Estimates, from a fitted model

Columns: ML-estimated Debye temperature Θ_D [kelvins]; ML-estimated melting point [K]; ML-estimated bulk modulus [gigapascals]; ML-estimated average atomic volume [Å³]
Ta3Sb7 = 300, 1636, 110, 22.6
LaCu0.97As0.16Sb1.84 = 240, 1428, 74, 24.5
Ga0.96Al0.04 = 290, 393, 61, 19.03
Si2Co2Sc = 530, 1929, 155, 13.69
GdTiSb = 250, 1926, 67, 23.9
Ir0.9As0.252Sb0.588Se = 310, 1693, 151, 19.06
HfRhSi (Pnma) = 360, 2393, 193, 15.58
Zr3GeC2 = 560, 2665, 177, 15.05
hexagonal NiBaSb (P63/mmc) = 210, 1331, 55, 27.6
In2Al2Ce = 240, 1293, 67, 23.3
orthorhombic NiY2SrO5 (Immm) = 420, 2286, 138, 13.03
AgGa0.75Al0.25Te2 = 180, 1021, 42.0, 29.6
rhombohedral Li4SrSb2 (R-3m) = 310, 1363, 32.4, 22.9
Sn0.982Si0.828Au0.1748Rh0.0152 = 250, 716, 73, 22.8
Au3Bi4Yb3 (I-43d) = 160, 1207, 74, 25.6
SbSe1.56S0.44 = 170, 754, 26.6, 26.3